At the ML-r2SCAN shifted to the HSE06 gap level, ordered Ga0.75Al0.25Sb in P-43m, No. 215 shows a n(589 nm) of 4.5.